Estimated by a model fitted to DFT

Fm-3m Cu(100) on P4/nmm PrOCl(001) / ML-predicted r2SCAN+rVV10 (remark: this method failed a lab check: work of separation) / work of separation (WoS) 0.52 J/m2
NbAs₂(201̄) on top of TiAl₃(001) / ML-predicted r2SCAN+rVV10 / work of separation (WoS) 2.96 J/m2
NbC(100) on top of BaO(100) / ML-predicted r2SCAN+rVV10 (remark: this method failed a lab check: work of separation) / work of separation (WoS) 0.62 J/m2
Nb(100) on top of As₂Te₃(100) / ML-predicted r2SCAN+rVV10 (remark: this method failed a lab check: work of separation) / work of separation (WoS) 3.59 J/m2
Hf₅Si₃(101̄1) on top of K₂Te(110) / ML-predicted r2SCAN+rVV10 (remark: this method failed a lab check: work of separation) / work of separation (WoS) 0.98 J/m2
Fm-3m Ir(111) on Cmcm YSi(010) / ML-predicted r2SCAN+rVV10 / work of separation (WoS) 3.65 J/m2
P63/mmc Be(10-10) on P63/mmc Co(10-11) / ML-predicted r2SCAN+rVV10 / work of separation (WoS) 4.43 J/m2
TiH₂(112) on top of hexagonal MoTe₂(0001) / ML-predicted r2SCAN+rVV10 (remark: this method failed a lab check: work of separation) / work of separation (WoS) 0.96 J/m2